* BaCrO4 (No. 14): ML-r2SCANh, of the electrons alone, at long wavelengths optical refractive index 1.81
* Ag2CO2 (No. 139): ML-hybrid DFT (HSE06) optical refractive index 2.04
* FeP2Sb3Sr4Th (No. 5): ML-r2SCAN and r2SCAN+rVV10 optical refractive index 3.46
* Be2FP3 (No. 15): ML-DFT (r2SCAN) optical refractive index 2.64
* Br4C6NaO2 (No. 14): ML-r2SCAN, of the electrons alone, at long wavelengths optical refractive index 1.97
* RbTaSi3O9 (P-6c2): ML-DFT (r2SCAN) optical refractive index 1.667
* Be3O4Zn (No. 166): ML-DFT (r2SCAN) optical refractive index 1.82
* CoNa3O2 (No. 136): ML-hybrid DFT (HSE06) optical refractive index 1.78
* NiO5Sb2Zn (No. 2): ML-r2SCAN+U and HSE06 optical refractive index 2.08
* B2CaO6Pb (No. 148): ML-r2SCAN, of the electrons alone, at long wavelengths optical refractive index 1.91
* BeN2Zr (No. 166): ML-DFT (r2SCAN) optical refractive index 2.76
* MgN2Ti (No. 156): ML-DFT (r2SCAN) optical refractive index 2.96
* Bi2Se2Te (No. 160): ML-r2SCAN and r2SCAN+rVV10 optical refractive index 4.28
* Ag2BiS4Sc (No. 82): ML-hybrid DFT (HSE06) optical refractive index 2.61
* EuHI5S (No. 14): ML-hybrid DFT (HSE06) optical refractive index 2.21
* Cd2O27PbSi12 (No. 2): ML-DFT (r2SCAN) optical refractive index 1.611